formula, symmetry, functional, hole eff. mass [m_0]
KH4C3BrCl, P-1, ML-r2SCAN+rVV10, 3.8
Cl8 Mg3 Sr1, R-3m, ML-r2SCAN+rVV10, 2.43
Au2 Cs3 Rh1 S6 Te3, C2/m, ML-r2SCAN+rVV10, 1.37
B12 Cl1 Cs3 H12, R-3m, ML-r2SCAN, 3.6